# Neural-network predictions for possibly hypothetical materials

Ca$_2$PdPt$_4$Si$_3$ in P-4m2; ML-HSE; estimated E$_g$: 0.0 eV
Ca$_7$Sn$_3$B$_2$ in Cmmm; ML-HSE; estimated E$_g$: 0.0 eV
C$_{20}$H$_{12}$F$_6$O$_4$ in P-1; ML-HSE; estimated E$_g$: 3.5 eV
GaHg2Te6 in C2/c; ML-HSE; estimated E$_g$: 0.5 eV
AlRh$_2$O$_6$ in P4$_2$/mnm; ML-HSE; estimated E$_g$: 0.0 eV
Cd$_2$InAgTe$_2$S$_2$ in P1; ML-HSE06+D3; estimated E$_g$: 1.4 eV
WGeF6 in Fm-3m; ML-HSE; estimated E$_g$: 2.3 eV
SeAt in P-1; ML-HSE; estimated E$_g$: 1.3 eV